Estimated by a model fitted to DFT

Compound & Case & Functional & Complex binding energy, Re_Hf(-2) + Sn_Hf(-2) → Re_Hf–Sn_Hf(-4) [eV] \\
\hline
baddeleyite-type HfO2 & substitutional Sn on the Hf site with the Re_Hf substitutional defect as its nearest neighbour & surrogate HSE06 & -0.63 \\